| formula | symmetry | case | method | remark | result |
|---|---|---|---|---|---|
| amorphous As<sub>35</sub>Ge<sub>14</sub>Te<sub>51</sub> | - | - | an ML model of a learned potential | - | specific mass 5.2 g/cc |
| amorphous Si<sub>0.68</sub>Al<sub>0.2</sub>La<sub>0.12</sub>O<sub>1.018</sub>N<sub>0.548</sub> | - | - | an ML model of a learned potential | - | specific mass 3.3 g/cc |
| Mo<sub>2</sub>N/AlP(001) stack | - | - | ML-r2SCAN with HSE06 band edges | this method failed a lab check | electron barrier height 0.8 eV |
| amorphous 50.3ZrO<sub>2</sub>–40.8SiO<sub>2</sub>–4.7Al<sub>2</sub>O<sub>3</sub>–4.2HfO<sub>2</sub> (mol%) | - | - | ML-r2SCAN+rVV10 | a learned potential made the glass | E-modulus 101 GPa |
| monoclinic La<sub>4</sub>Ni<sub>2</sub>P | C2/m, monoclinic | - | ML-r2SCAN | - | E<sub>form</sub> -0.6 eV/atom |
| amorphous Ge<sub>26</sub>Se<sub>74</sub> | - | - | ML-r2SCAN+D3 | a learned potential made the glass | formation energy E<sub>f</sub> -0.1 eV/atom |
| monoclinic Fe<sub>8</sub>Al<sub>2</sub>Sn | C2/m, monoclinic | neutral vacancy on the Fe sublattice (VFe), μ_Fe at the Fe-rich limit | ML-r2SCAN | - | ΔE<sub>f</sub> 0.9 eV |
| monoclinic C<sub>4</sub>H<sub>10</sub>ClNO<sub>3</sub> | P2<sub>1</sub>, monoclinic | - | ML-HSE06 | - | clamped-ion dielectric permittivity ε(∞) 2.4 |
| amorphous 41.8Nb<sub>2</sub>O<sub>5</sub>–58.2GeO<sub>2</sub> (mol%) | - | - | ML-r2SCAN+rVV10 | a learned potential made the glass | ΔE<sub>f</sub> -2.4 eV/atom |
| YSn | Fm-3m | (100) surface | ML-PBEsol | - | vacuum work function 4.1 eV |
| hexagonal Ga<sub>2</sub>OF<sub>4</sub> | P6<sub>5</sub>22, hexagonal | vacancy on the F sublattice (VF), optimal growth conditions for forming the defect | ML-r2SCAN with HSE06 band edges | further charges may be stable | energy of defect formation with the Fermi level at the gap centre -0.3 eV |
| C2/c YNbO<sub>4</sub>(22-1)/R-3m NaScO<sub>2</sub>(10-14) heterojunction | - | - | ML-r2SCAN+rVV10 with HSE06 band edges | - | E<sub>v</sub>(YNbO<sub>4</sub>) - E<sub>v</sub>(NaScO<sub>2</sub>) -0.5 eV |
| amorphous 72HfO<sub>2</sub>–16ZrO<sub>2</sub>–12SiO<sub>2</sub> (mol%) | - | - | ML-r2SCAN with HSE06's shift | a learned potential made the glass; this method failed a lab check | estimated Tauc band gap 5.4 eV |
| rhombohedral Zr<sub>2</sub>S<sub>3</sub> | R-3, rhombohedral | - | ML-PBEsol | - | electrical resistivity at 300 K 57 μΩ-cm |
| monoclinic HfTi<sub>2</sub>O<sub>5</sub> | Cc, monoclinic | - | ML-GW (G₀W₀@r2SCAN) | - | estimated energy gap 1.1 eV |
| β-Al<sub>x</sub>In<sub>1−x</sub>GaO<sub>3</sub> (x = 0.75)/β-(Al<sub>x</sub>In<sub>1−x</sub>)<sub>2</sub>O<sub>3</sub> (x = 0.75) heterojunction, pseudomorphic on β-Al<sub>1.25</sub>Ga<sub>0.75</sub>O<sub>3</sub>(010) | - | - | an ML model of a dielectric-dependent hybrid+SOC | this method failed a lab check | E<sub>c</sub>(β-Al<sub>1.5</sub>In<sub>0.5</sub>O<sub>3</sub>) - E<sub>c</sub>(β-Al<sub>0.75</sub>In<sub>0.25</sub>GaO<sub>3</sub>) 0.3 eV |
| RuO<sub>2</sub>(110)/monolayer h-BN junction | - | - | ML-r2SCAN+rVV10 | - | work per unit area to rigidly separate the interface 0.4 J/m² |
| (10-17)-oriented rhombohedral InGeC<sub>2</sub> surface | R-3m, rhombohedral | - | ML-r2SCAN+rVV10 | - | surface energy 0.7 J/m² |
| PbTiO3/Sr0.5Pb0.5TiO3 on LSAT(001) | - | - | an ML model of a dielectric-dependent hybrid+SOC | this method failed a lab check | E<sub>v</sub>(PbTiO<sub>3</sub>) - E<sub>v</sub>(Sr<sub>0.5</sub>Pb<sub>0.5</sub>TiO<sub>3</sub>) 0.0 eV |
| a-Sn<sub>0.8</sub>Ti<sub>0.2</sub>O<sub>2</sub>–GaN interface | - | - | ML-r2SCAN with hybrid band edges | a learned potential made the glass; this method failed a lab check | E<sub>c</sub>(Sn<sub>0.8</sub>Ti<sub>0.2</sub>O<sub>2</sub>) - E<sub>c</sub>(GaN) -0.6 eV |
| monoclinic BiRe<sub>2</sub>O<sub>6</sub> | C2/c, monoclinic | - | ML-r2SCAN | - | plasma frequency 2.4 eV |
| tetragonal Cu<sub>2</sub>InGaS<sub>4</sub> | I-4, tetragonal | Si substituting for Ga (SiGa) | ML-r2SCAN with HSE06 band edges | further charges may be stable | (0/+) level relative to the valence band maximum 1.7 eV |
| tetragonal gallium | I4/mmm, tetragonal | manganese dissolved at low concentration | ML-r2SCAN | - | solution enthalpy referenced to the pure solute element -0.1 eV |
| orthorhombic NiAlCrO<sub>4</sub> | P2<sub>1</sub>2<sub>1</sub>2<sub>1</sub>, orthorhombic | - | ML-r2SCAN | - | E<sub>form</sub> -2.4 eV/atom |